Machine-learning estimates, not calculations

ML-estimated DFT-HSE06 predicts that a defect pair of a Fe dopant on an Al site and a Cr interstitial in alpha-aluminum oxide (space group R-3c, no. 167) (remark: shallow levels aren't counted) has a transition level above valence band (0/-1) of 5.7 eV. surrogate DFT-HSE06 predicts that a defect pair of a S dopant on an O site and a Sn dopant on an Y site in cubic yttria (space group Ia-3, no. 206) (remark: shallow levels aren't counted) has a transition level above valence band (-1/-2) of 5.3 eV. surrogate DFT-HSE06 gives a defect pair of a Ga dopant on a P site and a Mo dopant on an In site in zinc-blende indium(III) phosphide (remark: shallow levels aren't counted) a transition level above valence band (0/-1) of 1.13 eV. ML-estimated DFT-HSE06 gives Ba on Hf's site next to Fe on Hf's site in monoclinic HfO2 (space group P21/c) (remark: shallow levels aren't counted) a transition level above valence band (-2/-3) of 2.29 eV. surrogate DFT-HSE06 predicts that a defect pair of a Mn dopant on a Hf site and a Sc dopant on a Hf site in HZO (space group Pc, no. 7) (ordered alloy) (remark: shallow levels aren't counted) has a transition level above valence band (+1/0) of 0.83 eV. ML-DFT-HSE06 predicts that a defect pair of a La dopant on an Al site and a Li dopant on an Al site in 2H-aluminum nitride (remark: shallow levels aren't counted) has a transition level above valence band (+2/+1) of 0.07 eV. ML-estimated DFT-HSE06 gives a defect pair of a N dopant on an O site and a Fe interstitial in β-gallium(III) oxide (space group C2/m, no. 12) (remark: shallow levels aren't counted) a transition level above valence band (+3/+2) of 1.05 eV. ML-predicted DFT-HSE06 gives a defect pair of a Be dopant on a Si site and a Zn dopant on a Si site in zirconium orthosilicate (space group I4<sub>1</sub>/amd, no. 141) (remark: shallow levels aren't counted) a transition level above valence band (0/-1) of 1.41 eV.